A fitted model's guesses for known or invented materials (not calculations):

Calculations on S2SnY3 in P-3m1, No. 164 with ML-r2SCAN meta-GGA yield a reflectivity for light of wavelength 550 nm of 43.7 %.

With ML-r2SCAN meta-GGA, we obtain for Ba2MgS2 in Ibam a reflectivity for light of wavelength 550 nm of 14.1 %.

Calculations on Ga2Sb2Sr in I4/mmm, No. 139 with ML-r2SCAN meta-GGA yield a reflectivity for light of wavelength 550 nm of 51.6 %.

With ML-r2SCAN meta-GGA, we obtain for Zr5RhZn6 in Cmmm a reflectivity for light of wavelength 550 nm of 55.4 %.

Calculations on TiTaW in Imma with ML-r2SCAN meta-GGA yield a reflectivity for light of wavelength 550 nm of 58.2 %.

Calculations on BaGa2InZn in Imm2, No. 44 with ML-r2SCAN meta-GGA yield a reflectivity for light of wavelength 550 nm of 56.9 %.

Calculations on Al2Au4SbZn in R-3m, No. 166 with ML-r2SCAN meta-GGA yield a reflectivity for light of wavelength 550 nm of 73.1 %.

Calculations on AlMnNiZn in F-43m, No. 216 with ML-r2SCAN meta-GGA yield a reflectivity for light of wavelength 550 nm of 41.0 %.

With ML-r2SCAN meta-GGA, we obtain for Ag14Al2Ir7Nb7Y in Pmmn, No. 59 a reflectivity for light of wavelength 550 nm of 55.3 %.

Calculations on In2Sn2Sr in P-3m1, No. 164 with ML-r2SCAN meta-GGA yield a reflectivity for light of wavelength 550 nm of 56.4 %.

With ML-r2SCAN meta-GGA, we obtain for CaSc2Cu2Sn2 in R-3m a reflectivity for light of wavelength 550 nm of 51.1 %.

Calculations on Ag7Al3Zn4 in C2/m, No. 12 with ML-r2SCAN meta-GGA yield a reflectivity for light of wavelength 550 nm of 69.5 %.